Machine-learning estimates, not calculations

According to ML-estimated HSE06, a nearest-neighbor pair of iron replacing a hafnium atom and carbon in place of one oxygen atom in monoclinic HfO2 (space group P21/c) (remark: shallow levels aren't counted) has a ε(0/-1) − E_V of 3.73 eV.

At the estimated HSE06 level, the nearest-neighbour pair of Hf occupying one Ga site and the C-on-Ga substitution in wurtzite GaN shows a charge-conserving binding energy for C_Ga(+1) + Hf_Ga(+1) + 2 e⁻ → C_Ga–Hf_Ga(0) of 0.73 eV.